Surrogate-model predictions

{"formula": "film of Pm-3m YZn(110) on P4/mmm titanium aluminide (110)", "xc": "estimated r²SCAN+rVV10", "interface separation energy [J/m²]": 2.45}
{"formula": "film of P-3m1 Sb2Te(0001) on P63/mmc Zr3Al3C5(0001)", "xc": "estimated r²SCAN+rVV10", "interface separation energy [J/m²]": 1.33}
{"formula": "F-43m ZnSe(110) on Fm-3m Mg2Si(111)", "xc": "estimated r²SCAN+rVV10", "interface separation energy [J/m²]": 0.62}
{"formula": "film of P63/mmc praseodymium(0001) on R-3m KErTe2(10-14)", "xc": "estimated r²SCAN+rVV10", "remark": "this method failed a lab check: work of separation", "interface separation energy [J/m²]": 1.23}
{"formula": "film of Fm-3m scandium monosulfide (100) on Pa-3 palladium diarsenide (100)", "xc": "estimated r²SCAN+rVV10", "interface separation energy [J/m²]": 1.63}
{"formula": "film of P6322 nickel nitride (0001) on Fm-3m lead selenide (111)", "xc": "estimated r²SCAN+rVV10", "remark": "this method failed a lab check: work of separation", "interface separation energy [J/m²]": 1.09}
{"formula": "film of C2/m niobium diarsenide (001) on Fm-3m nickel(100)", "xc": "estimated r²SCAN+rVV10", "interface separation energy [J/m²]": 3.77}
{"formula": "film of P63/mmc hafnium(10-10) on Fm-3m actinium dihydride (111)", "xc": "estimated r²SCAN+rVV10", "interface separation energy [J/m²]": 1.96}
{"formula": "film of Fm-3m lithium antimonide (111) on Cmcm silver copper sulfide (100)", "xc": "estimated r²SCAN+rVV10", "interface separation energy [J/m²]": 0.83}
{"formula": "film of I-43d Th3Sb4(110) on R3m molybdenum disulfide (0001)", "xc": "estimated r²SCAN+rVV10", "interface separation energy [J/m²]": 0.5}
{"formula": "film of R-3m KSmS2(0001) on Immm Rb2PtS2(011)", "xc": "estimated r²SCAN+rVV10", "interface separation energy [J/m²]": 0.5}
{"formula": "film of Pm-3m FeNi3(111) on P6/mmm niobium diboride (10-11)", "xc": "estimated r²SCAN+rVV10", "interface separation energy [J/m²]": 4.18}
{"formula": "film of Pmc21 AlInN2(010) [wurtzite (10-10)] on Pna21 cadmium diphosphide (010)", "xc": "estimated r²SCAN+rVV10", "interface separation energy [J/m²]": 1.11}
{"formula": "R-3m TlBiS2(0001) on Immm Sr2PdO3(001)", "xc": "estimated r²SCAN+rVV10", "interface separation energy [J/m²]": 0.31}
{"formula": "film of Cmce gallium(100) on P-6m2 niobium nitride (10-11)", "xc": "estimated r²SCAN+rVV10", "interface separation energy [J/m²]": 2.91}
{"formula": "film of Im-3m chromium(100) on Cmcm YGe3(010)", "xc": "estimated r²SCAN+rVV10", "interface separation energy [J/m²]": 3.11}